Estimates from a network trained on simulations (not first-principles results):

Q: What does ML-r²SCAN give for BaCu5In2 (Immm)?
A: The ħω of the lowest plasmon is 10.6 eV.

Q: What does ML-r²SCAN give for MgRhSi (Pnma, No. 62)?
A: The ħω of the lowest plasmon is 18.9 eV.

Q: What does ML-r2SCAN+rVV10 give for BaCl5Pd (C2/c, No. 15)?
A: The ħω of the lowest plasmon is 1.7 eV.

Q: What does ML-r²SCAN give for AuHfRh2 (P4/mmm, No. 123)?
A: The ħω of the lowest plasmon is 11.7 eV.

Task: estimate the ML-r²SCAN result for Al5MgSn2 (Amm2, No. 38).
Answer: ħω of the lowest plasmon 14.5 eV

Q: What does ML-r²SCAN give for FeHf2Zr3 (P-62m, No. 189)?
A: The ħω of the lowest plasmon is 16.3 eV.

Q: What does ML-r²SCAN give for Ir2LaSi4Sr (Amm2, No. 38)?
A: The ħω of the lowest plasmon is 16.2 eV.

Task: estimate the ML-r²SCAN result for IrPt8 (Pbca, No. 61).
Answer: ħω of the lowest plasmon 23.2 eV

Q: What does ML-r²SCAN give for Ca2HoReO6 (Fm-3m)?
A: The ħω of the lowest plasmon is 1.2 eV.

Task: estimate the ML-r²SCAN result for Ge2In4Sr3 (C2/m, No. 12).
Answer: ħω of the lowest plasmon 11.6 eV

Task: estimate the ML-r²SCAN result for Pd3Sb2P (Cmc21).
Answer: ħω of the lowest plasmon 16.9 eV

Task: estimate the ML-r²SCAN result for As3TeY4 (P63/mmc, No. 194).
Answer: ħω of the lowest plasmon 15.2 eV

Q: What does ML-r2SCAN+rVV10 give for Ag4Sn12Bi2As3 (Cmm2)?
A: The ħω of the lowest plasmon is 13.5 eV.

Task: estimate the ML-r²SCAN result for Fe6PtN (R-3).
Answer: ħω of the lowest plasmon 15.1 eV

Q: What does ML-r²SCAN give for Au2NiSr2 (C2/m, No. 12)?
A: The ħω of the lowest plasmon is 8.2 eV.

Task: estimate the ML-r²SCAN result for B4HoNiOsTb (Pnma, No. 62).
Answer: ħω of the lowest plasmon 19.2 eV